| Compound | Space group | System | Functional | Remark | Result |
|---|---|---|---|---|---|
| cubic AuTi<sub>3</sub> | Pm-3m, no. 221 | (100)-oriented surface | ML-RPBE | - | RPBE adsorption energy of N -3.27 eV |
| monoclinic Cu<sub>2</sub>MgSiSeS<sub>3</sub> | Cm, no. 8 | - | ML-hybrid DFT (HSE06) | - | predicted band gap 2.75 eV |
| hexagonal Sn<sub>4</sub>As<sub>3</sub>S | P6<sub>3</sub>/mmc, no. 194 | - | ML-r²SCAN+rVV10 | - | unscreened plasma frequency 5.00 eV |
| monoclinic ZrBr<sub>4</sub> | P2/c, no. 13 | (100)-oriented surface, from the bulk band edges | ML-hybrid DFT (HSE06) | - | ionization potential 7.85 eV |
| germanium/Si<sub>0.5</sub>Ge<sub>0.5</sub>, strained to GaAs (001) | - | - | ML-HSE06 + spin-orbit coupling | this method failed a lab check | ΔE<sub>c</sub> (Si<sub>0.5</sub>Ge<sub>0.5</sub> relative to Ge) -0.27 eV |
| monoclinic ScBiTe<sub>3</sub> | P2<sub>1</sub>/m, no. 11 | (101)-oriented surface | ML-r²SCAN+rVV10 | - | ionization potential 5.27 eV |
| monoclinic Ba<sub>3</sub>CrSn<sub>2</sub>O<sub>9</sub> | C2/m, no. 12 | - | ML-r²SCAN+U | - | predicted band gap 0.66 eV |
| Si<sub>0.0625</sub>Ge<sub>0.9375</sub>/nitrogen, strained to Ge (001) | - | - | ML-HSE06 + spin-orbit coupling | this method failed a lab check | ΔE<sub>v</sub> (Si<sub>0.0625</sub>Ge<sub>0.9375</sub> relative to N) 1.37 eV |
| rhombohedral Mg<sub>4</sub>Ni<sub>5</sub>Sn<sub>6</sub> | R3m, no. 160 | - | ML-DFT (r2SCAN) | - | elastic shear modulus 42.3 GPa |
| orthorhombic Hf<sub>4</sub>ScTi<sub>2</sub>Zn<sub>8</sub> | Cmmm, no. 65 | - | ML-DFT (r2SCAN) | - | unscreened plasma frequency 2.53 eV |
| trigonal CoAgTe<sub>6</sub>Pt<sub>4</sub> | P-3m1, no. 164 | - | ML-DFT (r2SCAN) | - | formation energy from the elements -0.27 eV atom⁻¹ |
| CaPd4Ga2Al | R-3m | (0001) surface | ML-DFT (r2SCAN) | - | E<sub>surf</sub> 1.00 J/m² |